Approximate values from a learned model for possibly hypothetical materials (not calculations):

ML-DFT-r2SCAN predicts that Ba2Ca5 in #166 has a bulk modulus of 13.5 GPa.